# Neural-network predictions (not simulated directly)

crystal & functional & remark & Vth change [V] \\
\hline
amorphous SiO2/HfO2 with a mixed-oxide dipole layer (75% Ge, 25% Pm) & ML-DFT-r2SCAN & a learned potential made the glass; this method failed a lab check; the HfO2 is largely crystalline & -0.183 \\
amorphous SiO2/HfO2 with an oxide layer of 75% Ba and 25% Te & ML-DFT-r2SCAN & a learned potential made the glass; this method failed a lab check; the HfO2 is largely crystalline & -1.191 \\
amorphous SiO2/HfO2 with a mixed-oxide dipole layer (75% Ca, 25% Po) & ML-DFT-r2SCAN & a learned potential made the glass; this method failed a lab check; the HfO2 is largely crystalline & -0.982 \\
amorphous SiO2/HfO2 with a mixed-oxide dipole layer (75% Mg, 25% Rb) & ML-DFT-r2SCAN & a learned potential made the glass; this method failed a lab check; the HfO2 is largely crystalline & -0.859 \\
amorphous SiO2/HfO2 with a mixed-oxide dipole layer (50% Ag, 50% Po) & ML-DFT-r2SCAN & a learned potential made the glass; this method failed a lab check; the HfO2 is largely crystalline & -0.907 \\
amorphous SiO2/HfO2 with a mixed-oxide dipole layer (50% C, 50% Dy) & ML-DFT-r2SCAN & a learned potential made the glass; this method failed a lab check; the HfO2 is largely crystalline & -0.403 \\
amorphous SiO2/HfO2 with a mixed-oxide dipole layer (75% V, 25% Tm) & ML-DFT-r2SCAN & a learned potential made the glass; this method failed a lab check; the HfO2 is largely crystalline & -0.159 \\
amorphous SiO2/HfO2 with a mixed-oxide dipole layer (75% Ga, 25% Ti) & ML-DFT-r2SCAN & a learned potential made the glass; this method failed a lab check; the HfO2 is largely crystalline & 0.108 \\
amorphous SiO2/HfO2 with a mixed-oxide dipole layer (75% Sc, 25% V) & ML-DFT-r2SCAN & a learned potential made the glass; this method failed a lab check; the HfO2 is largely crystalline & -0.151 \\
amorphous SiO2/HfO2 with a mixed-oxide dipole layer (75% Ge, 25% Bi) & ML-DFT-r2SCAN & a learned potential made the glass; this method failed a lab check; the HfO2 is largely crystalline & -0.357 \\
amorphous SiO2/HfO2 with a mixed-oxide dipole layer (75% Be, 25% Mg) & ML-DFT-r2SCAN & a learned potential made the glass; this method failed a lab check; the HfO2 is largely crystalline & -0.029 \\
amorphous SiO2/HfO2 with a mixed-oxide dipole layer (75% La, 25% Ta) & ML-DFT-r2SCAN & a learned potential made the glass; this method failed a lab check; the HfO2 is largely crystalline & -0.501 \\
amorphous SiO2/HfO2 with an oxide layer of 75% Ta and 25% Sn & ML-DFT-r2SCAN & a learned potential made the glass; this method failed a lab check; the HfO2 is largely crystalline & -0.218 \\
amorphous SiO2/HfO2 with an oxide layer of 50% Ce and 50% Bi & ML-DFT-r2SCAN & a learned potential made the glass; this method failed a lab check; the HfO2 is largely crystalline & -0.594 \\
amorphous SiO2/HfO2 with an oxide layer of 75% Ag and 25% Pm & ML-DFT-r2SCAN & a learned potential made the glass; this method failed a lab check; the HfO2 is largely crystalline & -0.891 \\
amorphous SiO2/HfO2 with an oxide layer of 75% Ac and 25% Sc & ML-DFT-r2SCAN & a learned potential made the glass; this method failed a lab check; the HfO2 is largely crystalline & -0.518 \\